Task: estimate the ML-DD-RSH-CAM result for a vacant Se site in rhombohedral Ga₉Sb₇Se₉ [R3] (remark: further charges may be stable).
Answer: transition level above valence band (+1/0) 0.37 eV